However they are worded, all statements below give machine-learned estimates of the named method's results, not calculations or measurements. Some random noise has been added.

Question: For a single Al atom replacing Si immediately neighbouring the Pt_Ge substitutional defect in SiGe, ordered as zinc blende (the real alloy is random) (remark: all defects neutral), what is the defect-defect binding energy in ML-predicted HSE06? Answer: 0.5 eV.
In the ML-predicted HSE06 description of a complex of substitutional Ta on the Ge site and one Mg atom in place of a host Si atom at nearest-neighbour separation in SiGe, the neutral binding energy (referenced to the two isolated neutral defects, positive if pairing is favoured) is 1.5 eV.
Method: ML-predicted HSE06; property: pair binding energy; structure: H occupying one Si site and an extra Ta atom between lattice sites in adjacent positions in the Si lattice (remark: all defects neutral); value: about 2.9 eV.
In ML-predicted HSE06, the binding energy (separated minus paired, all defects neutral) associated with the nearest-neighbour configuration of the Zr_i defect and interstitial S in SiGe, ordered as zinc blende (the real alloy is random) is 1.2 eV.
For reference, the ML-predicted HSE06 defect-pair binding energy (all species neutral, positive for attraction) for Nb occupying one Si site paired with the N_i defect at nearest-neighbour distance in silicon is 2.66 eV.
For a system consisting of the In-on-Si substitution and the Pd_i defect side by side in SiGe, the ML-predicted HSE06 pair stabilization energy (energy saved by combining two neutral defects into a neutral complex) is 0.96 eV.
ML-predicted HSE06 | the 1NN complex of an extra Cl atom between lattice sites with the Al_i defect in germanium | neutral complex binding energy | 0.8 eV
ML-predicted HSE06 | a defect pair in SiGe, ordered as zinc blende (the real alloy is random) with one C atom in place of a host Ge atom next to a single Na atom replacing Si | binding energy (neutral pair relative to its separate neutral parts, positive if bound) | 1.4 eV
Note on an empty Si lattice site in the first coordination shell of the Sn-on-Si substitution in SiGe (remark: all defects neutral): pair binding energy with ML-predicted HSE06 is 0.95 eV.
Method: ML-predicted HSE06; property: association energy (energy released on pairing, with all species neutral); structure: Ta substituting for Ge directly beside the H-on-Si substitution in SiGe, ordered as zinc blende (the real alloy is random); value: 2.93 eV.
